Estimated by a model fitted to DFT

When an Ir2Si(010)/hexagonal YSi2(10-10) junction is calculated with ML-predicted r2SCAN+rVV10, the W_sep is 4.32 J/m².
We ran ML-predicted r2SCAN+rVV10 on a Zn(0001)/SrZn2As2(10-11) junction (remark: this method failed a lab check: work of separation) and found that its W_sep is 0.85 J/m².
We ran ML-predicted r2SCAN+rVV10 on a Ti3AlC(111)/Ta2AlC(0001) junction and found that its W_sep is 5.97 J/m².
We ran ML-predicted r2SCAN+rVV10 on Fd-3m Si(111) on Fm-3m Rb2Se(111) and found that its W_sep is 0.48 J/m².
When a LaB6(111)/ScSb(100) junction is calculated with ML-predicted r2SCAN+rVV10, the W_sep is 0.96 J/m².
We ran ML-predicted r2SCAN+rVV10 on a Mo(110)/NdMg2(111) junction and found that its W_sep is 2.98 J/m².
We ran ML-predicted r2SCAN+rVV10 on a Cu15Si4(110)/CoGe2(201) junction and found that its W_sep is 2.44 J/m².
We ran ML-predicted r2SCAN+rVV10 on Pm-3m SmRh(100) on I4/mmm Hf3Te2(001) and found that its W_sep is 1.51 J/m².
When a CuAl(10-1)/MoSi2(101) junction is calculated with ML-predicted r2SCAN+rVV10, the W_sep is 2.97 J/m².
When a ZnIn2Se4(100)/SrSnO3(010) junction is calculated with ML-predicted r2SCAN+rVV10, the W_sep is 0.36 J/m².
We ran ML-predicted r2SCAN+rVV10 on a Ti2GaN(0001)/CuAl2(211) junction and found that its W_sep is 4.11 J/m².
We ran ML-predicted r2SCAN+rVV10 on a SrCaGe(001)/Rb2S(111) junction and found that its W_sep is 0.42 J/m².
When a Ta2Si(112)/β-Co(111) junction is calculated with ML-predicted r2SCAN+rVV10, the W_sep is 4.55 J/m².
We ran ML-predicted r2SCAN+rVV10 on P63/m Nb3Se4(10-10) on I4/mmm TiAl3(101) and found that its W_sep is 1.83 J/m².
We ran ML-predicted r2SCAN+rVV10 on a ScPd3(110)/Cu(110) junction and found that its W_sep is 3.3 J/m².
We ran ML-predicted r2SCAN+rVV10 on Pnma Ru4Si3(001) on I41/a CaZnF4(001) (remark: this method failed a lab check: work of separation) and found that its W_sep is 0.71 J/m².
When Cmce Ba5Sb4(100) on Fm-3m BaSe(100) is calculated with ML-predicted r2SCAN+rVV10, the W_sep is 0.49 J/m².
When a Rb2Se3(010)/Ba2MgWO6(100) junction is calculated with ML-predicted r2SCAN+rVV10, the W_sep is 0.79 J/m².
We ran ML-predicted r2SCAN+rVV10 on a Cu3Sn(001)/RuAl(111) junction and found that its W_sep is 3.86 J/m².
When AgMg(110) in contact with B-terminated AlB2(0001) is calculated with ML-predicted r2SCAN+rVV10 (remark: this method has passed no lab check, and failed one on pairs that react), the W_sep is 2.43 J/m².
We ran ML-predicted r2SCAN+rVV10 on Pm-3m ZrRu(100) on Fm-3m Cu(110) and found that its W_sep is 3.53 J/m².
When R-3m PtCoO2(0001) on I4/mcm Ba3SiO5(001) is calculated with ML-predicted r2SCAN+rVV10 (remark: this method failed a lab check: work of separation), the W_sep is 1.56 J/m².
We ran ML-predicted r2SCAN+rVV10 on an ErAuSn(110)/ZnSe(110) junction and found that its W_sep is 1.17 J/m².
We ran ML-predicted r2SCAN+rVV10 on a SrMg(110)/CdTe(110) junction (remark: this method failed a lab check: work of separation) and found that its W_sep is 1.22 J/m².
When a Pd2Si(10-10)/Cu3Al(100) junction is calculated with ML-predicted r2SCAN+rVV10, the W_sep is 3.11 J/m².
We ran ML-predicted r2SCAN+rVV10 on a Ti3AlC(100)/Ti2InN(0001) junction and found that its W_sep is 4.11 J/m².
We ran ML-predicted r2SCAN+rVV10 on a LaH2(110)/MnPt(110) junction and found that its W_sep is 2.15 J/m².
When a Sr2NBr(10-14)/ZnTe(110) junction is calculated with ML-predicted r2SCAN+rVV10, the W_sep is 0.66 J/m².
We ran ML-predicted r2SCAN+rVV10 on an In(001)/BaMg2Bi2(10-11) junction (remark: this method failed a lab check: work of separation) and found that its W_sep is 0.64 J/m².
When P-3m1 Sc2C(0001) on Pnma Ni2Si(001) is calculated with ML-predicted r2SCAN+rVV10, the W_sep is 3.68 J/m².
When a Pt3Te4(0001)/MgBe2N2(0001) junction is calculated with ML-predicted r2SCAN+rVV10 (remark: this method failed a lab check: work of separation), the W_sep is 0.39 J/m².
We ran ML-predicted r2SCAN+rVV10 on a Sr(10-10)/WN(0001) junction and found that its W_sep is 4.13 J/m².